Approximate values: calculated results with some random noise added.

With the approximate r2SCAN functional, the segregation energy (from the interior of Si) for N in place of Ge or Si at the interface of Si on Si0.75Ge0.25(001) (1.66×10¹⁴ per cm²) (remark: another sort of site lies lower; the alloy is an ordered stand-in; a nearly equal site gives another shift) works out to about -0.12 eV.
Next is the Si₀.₅Ge₀.₅/Si(001) interface containing Cu interstitials (1.69×10¹⁴ per cm²) (remark: another sort of site lies lower; the alloy is an ordered stand-in), where approximate r2SCAN puts the segregation energy (from the interior of Si0.5Ge0.5) at about -0.3 eV.
When the Si₀.₅Ge₀.₅/Si(110) interface containing Cu interstitials (1.19×10¹⁴ per cm²) (remark: the alloy is an ordered stand-in) is treated with approximate r2SCAN, the segregation energy (from the interior of Si) is 0.08 eV.
If approximate r2SCAN is used for F as an interstitial at the interface of GaAs on Ge(001) (0.78×10¹⁴ per cm²), the resulting segregation energy (from the interior of GaAs) is -0.09 eV.
What does approximate HSE06 give for the segregation energy (from the interior of GaAs) of O in place of As or P at the interface of In0.5Ga0.5P on GaAs(001) (1.56×10¹⁴ per cm²)? -0.55 eV.
